1. largely disordered CdZr gate on ZrO₂, with 2 O/nm² at the interface: ML-DFT-r2SCAN (remark: a learned potential made the glass) unrelaxed W_sep 3.81 J m-2
2. crystalline Nb3ScN4 on amorphous ZrO2: ML-DFT-r2SCAN (remark: a learned potential made the glass) unrelaxed W_sep 2.13 J m-2
3. Be₃Ga gate on Al₂O₃: ML-DFT-r2SCAN (remark: a learned potential made the glass) unrelaxed W_sep 2.20 J m-2
4. Mg₃W gate on HfO₂: ML-DFT-r2SCAN (remark: a learned potential made the glass) unrelaxed W_sep 1.98 J m-2
5. Mg₃Ti gate on ZrO₂: ML-DFT-r2SCAN (remark: a learned potential made the glass) unrelaxed W_sep 2.24 J m-2
6. largely disordered Ni₃Al gate on Al₂O₃: ML-DFT-r2SCAN (remark: a learned potential made the glass) unrelaxed W_sep 1.83 J m-2
7. W₃Mn gate on Al₂O₃: ML-DFT-r2SCAN (remark: a learned potential made the glass) unrelaxed W_sep 2.48 J m-2
8. Cr₃Rh gate on HfO₂, with 4.5 O/nm² at the interface: ML-DFT-r2SCAN (remark: a learned potential made the glass) unrelaxed W_sep 2.83 J m-2
9. TaPt gate on HfSiO₄: ML-DFT-r2SCAN (remark: a learned potential made the glass) unrelaxed W_sep 1.63 J m-2
10. crystalline Ti3WC4 on amorphous HfSiO4: ML-DFT-r2SCAN (remark: a learned potential made the glass) unrelaxed W_sep 0.91 J m-2
11. largely disordered VZr gate on ZrO₂: ML-DFT-r2SCAN (remark: a learned potential made the glass) unrelaxed W_sep 4.51 J m-2
12. crystalline Ti3MoC4 on amorphous Al2O3: ML-DFT-r2SCAN (remark: a learned potential made the glass) unrelaxed W_sep 0.97 J m-2
13. Zr₃Si gate on SiO₂: ML-DFT-r2SCAN (remark: a learned potential made the glass) unrelaxed W_sep 2.38 J m-2
14. Al₃Mn gate on Al₂O₃: ML-DFT-r2SCAN (remark: a learned potential made the glass) unrelaxed W_sep 1.34 J m-2
15. Sc₃Bi gate on Al₂O₃, with 2 O/nm² at the interface: ML-DFT-r2SCAN (remark: a learned potential made the glass) unrelaxed W_sep 3.06 J m-2
16. Ba₃Ti gate on ZrO₂, with 7 O/nm² at the interface: ML-DFT-r2SCAN (remark: a learned potential made the glass) unrelaxed W_sep 3.22 J m-2